The following values are all machine-learning estimates of the named functional's results, rather than calculations or measurements. Some random noise has been added.

The solute segregation energy (energy with the dopant at its preferred interface site less that with it in the semiconductor) that estimated DFT-r2SCAN assigns to substitutional phosphorus at the interface of Re on Si(111) (remark: an idealized interface) is -1.0 eV.
Estimated DFT-r2SCAN segregation energy (best interface site versus semiconductor bulk, negative values favour pile-up) for palladium at an interstitial site in the interfacial region of ScZn (relaxed from COD 1527719)/Si(001) (remark: an idealized interface): -2.44 eV.
For the NbCrN (relaxed from COD 1528599)/Si(001) heterointerface hosting a single nickel interstitial (remark: an idealized interface), the interface segregation energy at the estimated DFT-r2SCAN level of theory is -2.13 eV.
Based on estimated DFT-r2SCAN, the segregation energy (minimum dopant energy over interface sites minus its energy within the semiconductor) for one boron atom in place of a host Si atom at the junction of ScRh₃ and Si(110) (remark: an idealized interface) is estimated at -0.1 eV.
Q: What is the estimated DFT-r2SCAN bulk-to-interface transfer energy (dopant energy at the best interface site minus that in the semiconductor) for a single niobium interstitial at the buried interface of V₅Si₃ (relaxed from COD 1539602)-covered SiGe(110) (remark: an idealized interface)? A: about -2.7 eV.
With exchange and correlation described by estimated DFT-r2SCAN, the dopant segregation energy (positive if the dopant prefers the semiconductor interior to every interface site) for a single nitrogen atom replacing Ge at the interface of Nb₃Ge on Ge(110) (remark: an idealized interface) is -3.72 eV.
Next is Ta₀.₇La₀.₃O₂.₂ on Si(001) with the oxygen interstitial at the interface (remark: an idealized interface; a learned potential made the glass), where estimated DFT-r2SCAN puts the minimum segregation energy (interface minus semiconductor interior, at the most favourable site) at about -1.2 eV.
Evaluating the interfacial segregation energy for antimony on a host lattice site placed at the Nb₃Ge (A15)-on-Si(001) interface (remark: an idealized interface) with estimated DFT-r2SCAN gives about -1.19 eV.
The value we adopt for the estimated DFT-r2SCAN interfacial segregation energy (energy at the preferred interface site, taking the semiconductor interior as zero) of one boron atom in place of a host Si atom located at the Si(001)/YSb (rock salt) boundary (remark: an idealized interface) is -0.46 eV.
We report the estimated DFT-r2SCAN dopant segregation energy (positive if the dopant prefers the semiconductor interior to every interface site) for manganese at an interstitial site located at the SiGe(110)/Ca boundary (remark: an idealized interface) as -0.84 eV.
If estimated DFT-r2SCAN is used for an interface between Pd₃Pb and SiGe(001) containing substitutional magnesium on the Si site (remark: an idealized interface), the resulting interface segregation energy (referenced to the dopant inside the semiconductor, negative if the best interface site attracts it) is -1.9 eV.
Property: bulk-to-interface segregation energy; system: an interstitial palladium atom at the Y₀.₆B₀.₄O₁.₅/Si(001) interface (remark: an idealized interface; a learned potential made the glass); estimated DFT-r2SCAN value: -0.6 eV.
If you need the bulk-to-interface segregation energy for a substitutional sulfur atom placed at the SiO₁.₂₂N₀.₅₂-on-Si(001) interface (remark: an idealized interface; a learned potential made the glass), estimated DFT-r2SCAN gives -1.9 eV.
Using estimated DFT-r2SCAN, we find that the segregation energy (negative when the best interface site is more stable than a site inside the semiconductor) for the Cu_i defect where BaGe₆ meets Si(110) (remark: an idealized interface) is -1.6 eV.
We consider PtGe₂ on Si(001) with the vanadium interstitial at the interface (remark: an idealized interface), for which the estimated DFT-r2SCAN bulk-to-interface transfer energy (dopant energy at the best interface site minus that in the semiconductor) is about -1.11 eV.
The predicted dopant segregation energy for an interstitial fluorine atom at the junction of Sc₅Si₃ and SiGe(001) (remark: an idealized interface), using estimated DFT-r2SCAN, is about -2.1 eV.
Note that the estimated DFT-r2SCAN segregation energy (best interface site versus semiconductor bulk, negative values favour pile-up) for one boron atom in an interstitial position at the interface of Mn₅Ge₃ on SiGe(110) (remark: an idealized interface) is about -4.1 eV.
We report the estimated DFT-r2SCAN interfacial segregation energy (energy at the preferred interface site, taking the semiconductor interior as zero) for the ScGe/Si(110) interface with an extra ruthenium atom between lattice sites (remark: an idealized interface) as -3.6 eV.
